Estimated by a model fitted to DFT

[ML-predicted r2SCAN+rVV10] orthorhombic V3B4 (112) with a Td-WTe2 (001) overlayer: work per unit area to separate the interface into two free surfaces = 0.8 J m-2
[ML-predicted r2SCAN+rVV10] tetragonal Ni2B (101) with an orthorhombic AuSn4 (001) overlayer: work per unit area to separate the interface into two free surfaces = 2.5 J m-2
[ML-predicted r2SCAN+rVV10] hexagonal GaN (11-20) with an α-SnWO4 (010) overlayer: work per unit area to separate the interface into two free surfaces = 0.9 J m-2
[ML-predicted r2SCAN+rVV10] perovskite SrBiO3 (010) with an orthorhombic LaYO3 (001) overlayer: work per unit area to separate the interface into two free surfaces = 2.1 J m-2
[ML-predicted r2SCAN+rVV10] orthorhombic Zr3AlN (001) with an orthorhombic Ag3Sn (001) overlayer: work per unit area to separate the interface into two free surfaces = 2.3 J m-2
[ML-predicted r2SCAN+rVV10] chalcopyrite CuInTe2 (001) with a cubic Fe (110) overlayer (remark: this method failed a lab check: work of separation): work per unit area to separate the interface into two free surfaces = 1.9 J m-2
[ML-predicted r2SCAN+rVV10] orthorhombic PtGe2 (110) with a hexagonal AlB2 (10-11) overlayer: work per unit area to separate the interface into two free surfaces = 1.9 J m-2
[ML-predicted r2SCAN+rVV10] rhombohedral Ba2BiSbO6 (01-12) with a rutile IrO2 (110) overlayer (remark: this method failed a lab check: work of separation): work per unit area to separate the interface into two free surfaces = 1.3 J m-2
[ML-predicted r2SCAN+rVV10] R3m NiS(11-20) on Cmmm Ta5B6(111): work per unit area to separate the interface into two free surfaces = 3 J m-2
[ML-predicted r2SCAN+rVV10] cubic NiAl (110) with a bcc Na (110) overlayer: work per unit area to separate the interface into two free surfaces = 1.3 J m-2
[ML-predicted r2SCAN+rVV10] cubic antiperovskite Ca3PN (110) with a tetragonal Zr5Te4 (100) overlayer (remark: this method failed a lab check: work of separation): work per unit area to separate the interface into two free surfaces = 0.4 J m-2
[ML-predicted r2SCAN+rVV10] LaB6 (111)/Cu3Au (111) interface (remark: this method has passed no lab check, and failed one on pairs that react): reversible work per unit area to separate the interface into two free surfaces = 1.7 J m-2
[ML-predicted r2SCAN+rVV10] orthorhombic CsPbBr3 (010) with a trigonal CaCd2As2 (0001) overlayer: work per unit area to separate the interface into two free surfaces = 0.6 J m-2
[ML-predicted r2SCAN+rVV10] α-Ga (111) with a tetragonal PaAs2 (001) overlayer: work per unit area to separate the interface into two free surfaces = 1.2 J m-2
[ML-predicted r2SCAN+rVV10] cubic ScPtSb (110) with a fcc Au (111) overlayer (remark: this method failed a lab check: work of separation): work per unit area to separate the interface into two free surfaces = 2.1 J m-2
[ML-predicted r2SCAN+rVV10] Cmcm ScSi(010) on P21/m Ir4Si5(100): work per unit area to separate the interface into two free surfaces = 2.5 J m-2